Within ML-r²SCAN, Sr₄NiAu₃ (#25) is found to have a Poisson ratio (ν) of 0.296. Within ML-r²SCAN, WN2 (P-6m2) is found to have a largest longitudinal piezoelectric modulus d of 1.7 pC/N.